Output of a DFT surrogate for real and hypothetical materials (not first-principles results)

amorphous hafnium aluminum lutetium oxide (Hf0.62Al0.32Lu0.06O1.81); ML-r²SCAN with HSE06's shift (remark: a learned potential made the glass; this method failed a lab check); predicted Tauc gap energy ET 5.6 eV
RbAl (space group P21/c), (111) surface; ML-r²SCAN+rVV10; ionization potential (IP) 2.0 eV
InCu8Ni3O16 (space group I41/a); ML-r²SCAN+U; electronic dielectric constant 10
triclinic Sr3Cu3P2S8 (space group P1, #1), sulfur self-interstitial; ML-r²SCAN with HSE06 band edges (remark: further charges may be stable); trap level Et − Ev (1+/0) 0.4 eV